Properties predicted by machine learning

Calculations on a-In0.71La0.24Ti0.05O1.13N0.26 with ML-r2SCAN with HSE06's shift (remark: a learned potential made the glass; this method failed a lab check) yield an index of refraction at 633 nm of 2.27.